Estimated by a model fitted to DFT

| Compound | Symmetry | System | Method | Remark | Result |
|---|---|---|---|---|---|
| zinc-blende CdTe | F-43m | Sc on Cd's site next to interstitial vanadium (V, which isn't a vacancy) | ML-HSE06 hybrid DFT | - | binding energy for Fermi level at the valence band maximum (isolated defects minus complex) -0.51 eV |
| zincblende boron arsenide | F-43m | migration of the beryllium interstitial, q = +2 | ML-predicted HSE06 hybrid DFT | - | migration barrier 1.04 eV |
| β-silicon nitride | - | Sb<sub>Si</sub>-Zn<sub>Si</sub> associate | surrogate HSE06 hybrid DFT | - | binding energy for (Sb<sub>Si</sub>–Zn<sub>Si</sub>) (q = 0) formed from Sb<sub>Si</sub> (q = +1) + Zn<sub>Si</sub> (q = -1) (isolated defects minus complex) 0.76 eV |
| CaF2 | Fm-3m | Sb migration by the interstitial mechanism, fluorite-type, charge +5 | ML-predicted HSE06 hybrid DFT | - | migration barrier 3.01 eV |
| anatase titanium dioxide | I4<sub>1</sub>/amd | migration of the manganese interstitial, q = +2 | estimated HSE06 hybrid DFT | - | migration barrier 0.91 eV |
| monoclinic HfO2 | P21/c | S on O's site next to Y on Hf's site | ML-predicted HSE06 hybrid DFT | shallow levels aren't counted | trap level E<sub>t</sub> − E<sub>v</sub> (5+/3+) 1.23 eV |
| 4H-silicon carbide | - | Mg<sub>Si</sub>-Pt<sub>Si</sub> associate | surrogate HSE06 hybrid DFT | - | binding energy for (Mg<sub>Si</sub>–Pt<sub>Si</sub>) (q = -2) formed from Mg<sub>Si</sub> (q = -2) + Pt<sub>Si</sub> (q = 0) (isolated defects minus complex) 0.29 eV |
| monoclinic zirconia | - | P<sub>Zr</sub>-Y<sub>Zr</sub> associate | surrogate HSE06 hybrid DFT | shallow levels aren't counted | trap level E<sub>t</sub> − E<sub>v</sub> (2-/4-) 5.08 eV |